ML-r²SCAN+rVV10 gives monolayer WSSe (S side down) on graphite an unrelaxed work of separation W_sep of 0.33 J/m2.
ML-r²SCAN+rVV10 predicts that the ruthenium(11-20)–ML antimony telluride interface has an unrelaxed work of separation W_sep of 4.24 J/m2.
ML-r²SCAN+rVV10 predicts that the zirconium nitride (100)–ML bismuth selenide interface has an unrelaxed work of separation W_sep of 1.71 J/m2.
ML-r²SCAN+rVV10 predicts that the rhodium(100)–ML palladium disulfide interface has an unrelaxed work of separation W_sep of 2.53 J/m2.
ML-r²SCAN+rVV10 gives the nickel(100)–ML germanium monosulfide interface an unrelaxed work of separation W_sep of 3.51 J/m2.
ML-r²SCAN+rVV10 predicts that the gold(100)–ML tin monoxide interface has an unrelaxed work of separation W_sep of 1.31 J/m2.
ML-r²SCAN+rVV10 predicts that monolayer MoSe2 on Pd(111) has an unrelaxed work of separation W_sep of 1.32 J/m2.
ML-r²SCAN+rVV10 predicts that the cobalt(10-10)–ML zirconium trisulfide interface has an unrelaxed work of separation W_sep of 3.31 J/m2.
ML-r²SCAN+rVV10 predicts that monolayer PdSe2 on Nb(110) has an unrelaxed work of separation W_sep of 5.27 J/m2.
ML-r²SCAN+rVV10 predicts that the arsenic(01-12)–ML tin disulfide interface has an unrelaxed work of separation W_sep of 0.33 J/m2.
ML-r²SCAN+rVV10 gives the molybdenum disilicide (110)–ML molybdenum ditelluride interface an unrelaxed work of separation W_sep of 0.92 J/m2.
ML-r²SCAN+rVV10 predicts that the cobalt(10-10)–ML tin disulfide interface has an unrelaxed work of separation W_sep of 5.77 J/m2.